Estimates for ideal, clean interfaces

TiIr3 (100) (Pm-3m) grown on ZrSi (010) (Cmcm)
functional: ML-r²SCAN+rVV10
work of separation: 6.54 J/m²

Hf(0001) on Ti-ended Ti2AlC(0001) (211 MAX structure)
functional: ML-r²SCAN+rVV10
remark: this method has passed no lab check, and failed one on pairs that react
work of separation: 4.2 J/m²

W (100) (Im-3m) grown on ZnSnO3 (11-20) (R3c)
functional: ML-r²SCAN+rVV10
remark: this method failed a lab check: work of separation
work of separation: 3.75 J/m²

P213 RhSi(100) on P63/mmc Hf(10-10)
functional: ML-r²SCAN+rVV10
work of separation: 3.87 J/m²